Predictions of a model fitted to DFT for known or invented materials (not first-principles results):

When Cs3IO3Se [P3, no. 143] is calculated with ML-HSE, the predicted band gap is 4.98 eV.
When CuGaInO4 [Imma, no. 74] is calculated with ML-HSE, the predicted band gap is 2.98 eV.